Surrogate-model predictions

- zinc(II) sulfide (ZnS) (F-43m, No. 216), interstitial W (W_i) diffusion, zinc-blende, q = +1: ML-predicted HSE06 migration barrier 1.05 eV
- lanthanum aluminum oxide (LaAlO3) (R-3c, No. 167), interstitial Fe (Fe_i) diffusion, rhombohedral, q = 0: ML-estimated HSE06 migration barrier 1.23 eV
- boron monoarsenide (BAs) (F-43m, No. 216), interstitial Cr (Cr_i) diffusion, zinc-blende, q = 0: ML-predicted r²SCAN migration barrier 2.39 eV
- disilicon dinitride oxide (Si2N2O) (Cmc21, No. 36), interstitial Ru (Ru_i) diffusion, orthorhombic, q = +3: ML-estimated HSE06 migration barrier 0.89 eV
- GaP (F-43m), Si migration by the interstitial mechanism, zinc-blende, charge 0: ML-predicted r²SCAN migration barrier 0.8 eV
- lithium metatantalate (LiTaO3) (R3c, No. 161), interstitial H (H_i) diffusion, rhombohedral, q = -1: ML-predicted r²SCAN migration barrier 0.76 eV
- germanium (Ge) (Fd-3m, No. 227), interstitial Cu (Cu_i) diffusion, diamond-cubic, q = +2: ML-predicted HSE06 migration barrier 0.2 eV
- lanthanum(III) oxide (La2O3) (P-3m1, No. 164), interstitial P (P_i) diffusion, hexagonal, q = +1: ML-estimated r²SCAN migration barrier 1.2 eV
- carborundum (SiC) (P63mc, No. 186), interstitial Ti (Ti_i) diffusion, 4H, q = +4: ML-predicted r²SCAN migration barrier 2.33 eV
- zinc telluride (ZnTe) (F-43m, No. 216), interstitial Re (Re_i) diffusion, zinc-blende, q = +2: ML-predicted r²SCAN migration barrier 0.73 eV
- C (Fd-3m), W migration by the interstitial mechanism, diamond-cubic, charge +2: estimated r²SCAN migration barrier 3.59 eV
- indium gallium zinc oxide (InGaZnO4) (P2/m, No. 10), interstitial P (P_i) diffusion, ordered crystalline, q = +1: surrogate r²SCAN migration barrier 1.11 eV
- yttrium trifluoride (YF3) (Pnma, No. 62), interstitial Cr (Cr_i) diffusion, orthorhombic, q = +2: surrogate HSE06 migration barrier 1.51 eV
- titania (TiO2) (P42/mnm, No. 136), interstitial Au (Au_i) diffusion, rutile, q = -1: ML-r²SCAN migration barrier 1.14 eV
- calcium difluoride (CaF2) (Fm-3m, No. 225), diffusion of the Lu_Ca-V_Ca complex, fluorite-type, q = -1: ML-estimated r²SCAN migration barrier 2.91 eV
- gallium(III) arsenide (GaAs) (F-43m, No. 216), diffusion of the Ta_Ga-V_Ga complex, zinc-blende, q = -1: estimated r²SCAN migration barrier 2.02 eV
- hafnium dioxide (HfO2) (Pca21, No. 29), interstitial Pd (Pd_i) diffusion, polar orthorhombic, q = +1: surrogate r²SCAN migration barrier 1.73 eV
- aluminium nitride (AlN) (P63mc, No. 186), interstitial Mn (Mn_i) diffusion, wurtzite, q = +2: surrogate r²SCAN migration barrier 1.82 eV
- ZrN (Fm3̄m, no. 225), N-vacancy-assisted migration of N-site Ag, rock-salt: estimated r²SCAN migration barrier 4.04 eV
- gallia (Ga2O3) (C2/m, No. 12), interstitial Ta (Ta_i) diffusion, β-phase, q = +2: estimated r²SCAN migration barrier 1.24 eV
- WSe2 (P63/mmc), Hf migration by the interstitial mechanism, bulk 2H, charge 0: estimated HSE06 migration barrier 1.73 eV
- zinc(II) oxide (ZnO) (P63mc, No. 186), interstitial Sc (Sc_i) diffusion, wurtzite, q = +1: ML-HSE06 migration barrier 1.06 eV
- zirconium oxide (ZrO2) (P42/nmc, No. 137), interstitial B (B_i) diffusion, tetragonal, q = -1: ML-estimated r²SCAN migration barrier 1.62 eV
- indium(III) phosphide (InP) (F-43m, No. 216), diffusion of the C_P-V_P complex, zinc-blende, q = +2: estimated HSE06 migration barrier 2.34 eV
- cadmium(II) telluride (CdTe) (F-43m, No. 216), diffusion of the Se_Te-V_Te complex, zinc-blende, q = 0: ML-estimated HSE06 migration barrier 1.69 eV
- zirconium orthosilicate (ZrSiO4) (I41/amd, No. 141), interstitial Fe (Fe_i) diffusion, zircon-type, q = +2: ML-estimated r²SCAN migration barrier 0.48 eV
- Y3Al5O12 (Ia-3d), W migration by the interstitial mechanism, garnet, charge +3: ML-estimated r²SCAN migration barrier 1.5 eV
- NiSi (Pnma), Sn migration by the vacancy mechanism, orthorhombic, on Si's site, paired with a vacancy of Si: estimated r²SCAN migration barrier 1.85 eV
- magnesia (MgO) (Fm-3m, No. 225), interstitial Sb (Sb_i) diffusion, rock-salt, q = +3: surrogate r²SCAN migration barrier 2.2 eV
- aluminium oxide (Al2O3) (C2/m, No. 12), diffusion of the K_Al-V_Al complex, θ-phase, q = -5: ML-HSE06 migration barrier 2.84 eV